Estimates for ideal, clean interfaces

* Al (111) deposited on B-terminated CuAl2-type Ta2B (001): ML-predicted r2SCAN+rVV10 (remark: this method has passed no lab check, and failed one on pairs that react) ideal work of separation 3.13 J m⁻²
* film of Ta3B2 (100) on Au (110): ML-predicted r2SCAN+rVV10 ideal work of separation 3.86 J m⁻²
* Pm-3n Mo3Si(110) on P63/mmc V2AlC(0001): ML-predicted r2SCAN+rVV10 ideal work of separation 5.01 J m⁻²
* Fm-3m NdTe(100) on I4/mcm W5Si3(100): ML-predicted r2SCAN+rVV10 ideal work of separation 1.87 J m⁻²
* film of Ti3Ge (110) on A15 W (100): ML-predicted r2SCAN+rVV10 ideal work of separation 5.22 J m⁻²
* film of Pt2Ge3 (001) on SrF2 (111): ML-predicted r2SCAN+rVV10 (remark: this method failed a lab check: work of separation) ideal work of separation 0.43 J m⁻²
* film of TaSb2 (10-1) on hexagonal MoTe2 (0001): ML-predicted r2SCAN+rVV10 (remark: this method failed a lab check: work of separation) ideal work of separation 0.33 J m⁻²
* P21/c Co2Al9(101) on P-3m1 SrMg2Sb2(0001): ML-predicted r2SCAN+rVV10 (remark: this method failed a lab check: work of separation) ideal work of separation 1.38 J m⁻²
* film of RuO2 (100) on SnTe (100): ML-predicted r2SCAN+rVV10 (remark: this method failed a lab check: work of separation) ideal work of separation 1.16 J m⁻²
* film of Cs (110) on TiRe (110): ML-predicted r2SCAN+rVV10 ideal work of separation 1.01 J m⁻²
* Fddd TiGe2(001) on P213 CoSi(110): ML-predicted r2SCAN+rVV10 ideal work of separation 2.53 J m⁻²
* film of cubic PbTiO3 (100) on PbClF (001): ML-predicted r2SCAN+rVV10 ideal work of separation 0.84 J m⁻²